Estimated by a model fitted to DFT

* monoclinic ZrO2 (P2_1/c, no. 14), tungsten-hydrogen pair (W_Zr–H_i): estimated hybrid DFT (HSE06) (remark: shallow levels aren't counted) charge-state transition level (-/2-) referenced to the VBM 4.95 eV
* alpha-Al2O3 (R-3c, no. 167), beryllium-chlorine pair (BeAl–ClO): surrogate hybrid DFT (HSE06) binding energy Eb (isolated defects minus complex) for Be_Al^2+ + Cl_O^+ ⇌ (Be_Al-Cl_O)^3+ 0.83 eV
* diamond cubic Si (Fd-3m), Cl on Si's site next to Pd on Si's site: ML-hybrid DFT (HSE06) (remark: shallow levels aren't counted) charge-state transition level (0/-) referenced to the VBM 0.97 eV
* BeO (P63mc), Sb migration by the interstitial mechanism, wurtzite, charge +5: ML-hybrid DFT (HSE06) migration barrier 4.15 eV
* zinc-blende SiGe, phosphorus-carbon pair (P_Si–C_i), alloy with ordered site occupancy: estimated hybrid DFT (HSE06) (remark: shallow levels aren't counted) charge-state transition level (+/0) referenced to the VBM 0.47 eV
* 4H-SiC, arsenic-oxygen pair (AsSi–OSi): ML-estimated hybrid DFT (HSE06) binding energy Eb (isolated defects minus complex) for As_Si^+ + O_Si^- ⇌ (As_Si-O_Si)^0 1.07 eV
* HfSiO4 (I4_1/amd, no. 141), sulfur-vacancy pair (SO–VHf): ML-hybrid DFT (HSE06) (remark: shallow levels aren't counted) charge-state transition level (2+/0) referenced to the VBM 2.22 eV
* alpha-quartz SiO2 (P3_221, no. 154), carbon-sodium pair (CO–NaSi): surrogate hybrid DFT (HSE06) binding energy Eb (isolated defects minus complex) for C_O^2+ + Na_Si^0 ⇌ (C_O-Na_Si)^2+ 9.12 eV
* monoclinic HfO2 (P21/c), Mg on Hf's site next to interstitial vanadium (V, which isn't a vacancy): estimated hybrid DFT (HSE06) binding energy Eb (isolated defects minus complex) for Mg_Hf^0 + vanadium_i^3+ ⇌ (Mg_Hf-vanadium_i)^3+ 0.88 eV
* wurtzite AlN, iron-sulfur pair (FeAl–SN): ML-predicted hybrid DFT (HSE06) (remark: shallow levels aren't counted) charge-state transition level (0/-) referenced to the VBM 5.57 eV
* zinc-blende GaAs (F-43m), Mn on Ga's site next to a vacancy of Ga: ML-estimated hybrid DFT (HSE06) binding energy Eb (isolated defects minus complex) for Mn_Ga^+ + V_Ga^0 ⇌ (Mn_Ga-V_Ga)^+ 0.35 eV
* h-BN, barium-silicon pair (BaB–SiN): estimated hybrid DFT (HSE06) binding energy Eb (isolated defects minus complex) for Ba_B^- + Si_N^+ ⇌ (Ba_B-Si_N)^0 2.95 eV
* β-Ga2O3 (C2/m), Te on O's site next to Zr on Ga's site: ML-hybrid DFT (HSE06) (remark: shallow levels aren't counted) charge-state transition level (5+/3+) referenced to the VBM 0.64 eV
* ZrHfO4 (Pc, no. 7), arsenic-iron pair (As_O–Fe_i), alloy with ordered site occupancy: ML-hybrid DFT (HSE06) binding energy Eb (isolated defects minus complex) for As_O^5+ + Fe_i^2+ ⇌ (As_O-Fe_i)^7+ -0.75 eV
* wurtzite GaN, iron-chlorine pair (Fe_Ga–Cl_i): ML-predicted hybrid DFT (HSE06) binding energy Eb (isolated defects minus complex) for Fe_Ga^0 + Cl_i^0 ⇌ (Fe_Ga-Cl_i)^0 1.02 eV
* sinoite (Si2N2O), yttrium-vacancy pair (YSi–VO): ML-predicted hybrid DFT (HSE06) (remark: shallow levels aren't counted) charge-state transition level (-/2-) referenced to the VBM 6.41 eV
* rhombohedral AlLaO3, interstitial tin diffusion, +4 charge state: ML-DFT (r2SCAN) migration barrier 2.28 eV
* wurtzite ZnO (P63mc), S on O's site next to Ti on Zn's site: ML-estimated hybrid DFT (HSE06) binding energy Eb (isolated defects minus complex) for S_O^0 + Ti_Zn^2+ ⇌ (S_O-Ti_Zn)^2+ -0.16 eV
* beta-Si3N4, indium-tin pair (InSi–SnSi): estimated hybrid DFT (HSE06) (remark: shallow levels aren't counted) charge-state transition level (-/3-) under the CBM 1.18 eV
* cuprite Cu2O, interstitial cobalt diffusion, neutral: ML-predicted DFT (r2SCAN) migration barrier 0.47 eV
* cubic BAs (F-43m, no. 216), chlorine-hydrogen pair (Cl_i–H_i): ML-hybrid DFT (HSE06) binding energy Eb (isolated defects minus complex) for Cl_i^+ + H_i^0 ⇌ (Cl_i-H_i)^+ 0.88 eV
* rutile SnO2, iron-fluorine pair (Fe_Sn–F_i): estimated hybrid DFT (HSE06) binding energy Eb (isolated defects minus complex) for Fermi energy at the valence band edge 0.09 eV
* zinc-blende ZnTe, interstitial fluorine diffusion, +1 charge state: surrogate DFT (r2SCAN) migration barrier 0.71 eV
* molybdenite (MoS2) (P6_3/mmc, no. 194), magnesium-vacancy pair (MgMo–VMo): ML-hybrid DFT (HSE06) binding energy Eb (isolated defects minus complex) for Fermi energy at the valence band edge 2.06 eV
* InGaZnO4 (P2/m), Nb on Zn's site next to a vacancy of O, an ordered alloy: ML-predicted hybrid DFT (HSE06) binding energy Eb (isolated defects minus complex) for Fermi energy at mid-gap -1.46 eV
* tungstenite (WS2) (P6_3/mmc, no. 194), fluorine-zirconium pair (FS–ZrW): ML-estimated hybrid DFT (HSE06) binding energy Eb (isolated defects minus complex) for F_S^+ + Zr_W^2- ⇌ (F_S-Zr_W)^- 1.89 eV
* zinc-blende ZnSe (F-43m), B on Zn's site next to N on Se's site: surrogate hybrid DFT (HSE06) binding energy Eb (isolated defects minus complex) for B_Zn^+ + N_Se^- ⇌ (B_Zn-N_Se)^0 0.66 eV
* anatase TiO2 (I41/amd), Cu on Ti's site next to interstitial Na: ML-estimated hybrid DFT (HSE06) binding energy Eb (isolated defects minus complex) for Fermi energy at the conduction band edge 0.69 eV
* tetragonal SnO, migration of the As_O–V_O pair, -1 charge state: ML-estimated hybrid DFT (HSE06) migration barrier 2.19 eV
* bixbyite Sc2O3, selenium-hydrogen pair (Se_O–H_i): estimated hybrid DFT (HSE06) binding energy Eb (isolated defects minus complex) for neutral pair from neutral constituents 0.45 eV